Machine-learning estimates, not calculations

1. HfO2 (Pca21), Lu on Hf's site next to interstitial K: ML-estimated HSE06 association energy (Fermi energy at mid-gap, energy released on pairing) 0.31 eV
2. wurtzite GaN, antimony incorporated on the gallium sublattice complexed with a nitrogen-site vacancy (Sb_Ga–V_N): estimated HSE06 (remark: shallow levels aren't counted) (3+/2+) level's depth below the conduction band minimum 1.62 eV
3. 3C-SiC, copper–vacancy pair moving on the carbon sublattice, doubly positive: ML-predicted HSE06 migration barrier 5.23 eV
4. α-Al2O3 (R-3c), Sn on Al's site next to a vacancy of Al: surrogate HSE06 association energy ((Sn_Al-V_Al)′ formed from Sn_Al^{•} + V_Al′′, energy released on pairing) 1.45 eV